# Approximate values from a learned model

[ML-r²SCAN+rVV10 with HSE06 band edges] carbon(0001) (P6_3/mmc)/strontium zirconate (100) (Pm-3m) (remark: this method failed a lab check): electron Schottky barrier = 3.55 eV
[ML-r²SCAN+rVV10 with HSE06 band edges] diplatinum silicide (100) (I4/mmm)/scandium nitride (100) (Fm-3m) (remark: this method failed a lab check): electron Schottky barrier = 0.06 eV
[ML-r²SCAN+rVV10 with HSE06 band edges] silver(111) (Fm-3m)/gallium antimonide (110) (F-43m) (remark: this method failed a lab check): electron Schottky barrier = 0.51 eV
[ML-r²SCAN+rVV10 with HSE06 band edges] YNi2(100) (Fd-3m)/Ca3VN3(100) (Cmcm), lattice match 2 (remark: this method failed a lab check): electron Schottky barrier = 0.83 eV